Neural-network predictions for materials that may not exist (not simulated directly):

compound & symmetry & theory & result \\
\hline
Ca5Mn3Al2Ge5N14 & R3m & ML-DFT-HSE06 & electronic polarizability volume 47.1 Å³ per formula unit \\
LaSrNiGe & R3m & ML-r²SCAN+rVV10 & R at λ = 650 nm 50.3 % \\
LaSc2SrPd4 & R-3m & ML-DFT-r2SCAN & lowest of the three principal unscreened plasma energies 3.05 eV \\
Sr7Sc2MnRe2N8 & P-3m1 & ML-DFT-r2SCAN & imaginary part of the dielectric constant due to interband transitions at 0.75 eV 10.6 \\